Estimates, from a fitted model

Columns: ML-estimated bandgap [electronvolts]; ML-estimated Debye temperature θ_D [K]; ML-estimated shear modulus μ [GPa]; ML-estimated zero-frequency dielectric constant; ML-estimated thermal conductivity k [W/(m K)]
Cs2S15Sb4Zn4 2.35, 201, 12.2, 11.0, 0.83
Cs2Se8Sn3Sr 1.99, 146, 9.7, 10.6, 0.455
PSe3Sm 1.72, 211, 21.5, 14.7, 1.07
HgKSe3Tm 2.35, 166, 17.0, 13.7, 0.75
FeI3K 2.49, 123, 6.9, 7.7, 0.70
AgGeInS4 2.58, 221, 16.7, 9.4, 0.91
CaIr0.95Si0.05O3 0.37, 401, 66, 15.9, 3.67
Al0.8B0.2N 5.91, 955, 136, 9.7, 12.6
AsCs3Se11Ta2 1.48, 138, 8.8, 10.0, 0.53
Y2GeS5 2.40, 318, 30.5, 13.3, 1.88
FeNdSc2Te4 0.23, 227, 29.6, 19.4, 1.16
germanium monoxide 1.97, 380, 32.5, 14.2, 6.4
CsEuSe2 1.59, 164, 15.7, 10.0, 1.35
Ga0.29In0.71As0.76Sb0.24 0.40, 249, 29.8, 15.4, 5.00
CrFe3O12Pb3 1.74, 285, 29.8, 22.8, 2.13
CaInGaS4 3.23, 270, 20.6, 10.9, 1.45